# Properties predicted by machine learning for possibly hypothetical materials

compound & symmetry & theory & remark & estimated band-gap energy [eV] \\
\hline
BrI4KSn2 & #63 & ML-HSE & - & 1.8 \\
Ag2GeSTe2 & #36 & ML-HSE & - & 0.7 \\
Ac15La2N18Tb & #71 & ML-DD-r²SCANH with spin-orbit coupling & 4f levels left out & 0.8 \\
InLiS4Zn2 & #148 & ML-G0W0 with spin-orbit coupling & - & 3.5 \\
Ba2N3Ta & #36 & ML-HSE & - & 3.0 \\
NdInO3 & P-1 & ML-HSE & 4f levels left out & 3.8 \\
TlCrGeBr6 & P312 & ML-HSE & - & 2.1 \\
CoGaIrNb & #119 & ML-HSE & - & 0.0 \\
AgAuIn7Sc2Y9 & #166 & ML-HSE & - & 0.0 \\
C2CeCoFe & #119 & ML-HSE & - & 0.0 \\
Ge2Pd2Zr & #139 & ML-HSE & - & 0.0 \\
YScTaCu3Te7 & Cmc21 & ML-HSEsol & - & 1.1 \\